Learned estimates of DFT results for materials that may not exist (not calculations).

crystal  space group  theory  mean electron mass [electron masses]
Ra2ZnTeO6  Fm-3m  ML-r2SCAN  0.206
CuSb(PO$_{4}$)$_{2}$  P2$_{1}$/m, no. 11  ML-r2SCAN  1.34
Bi$_{4}$W$_{3}$O$_{15}$  Ima2, no. 46  ML-r2SCAN  2.31
Tb$_{2}$Ti$_{2}$O$_{7}$  Fd$\bar{3}$m, no. 227  ML-r2SCAN  1.26